Output of a DFT surrogate for real and hypothetical materials (not first-principles results):

Within ML-r2SCAN meta-GGA, monoclinic KBi(NO3)Cl3 in P2_1 is found to have an electronic permittivity by r2SCAN of 3.02.

tetragonal KNa7Ag4P4S16 in I-4 was studied in ML-r2SCAN meta-GGA, where its electronic permittivity by r2SCAN equals 4.41.

double perovskite Ca2GaNbO6 was studied in ML-r2SCAN meta-GGA, where its electronic permittivity equals 4.43.

orthorhombic AuSc3O6 in Pbca was studied in ML-r2SCAN meta-GGA, where its electronic permittivity by r2SCAN equals 5.36.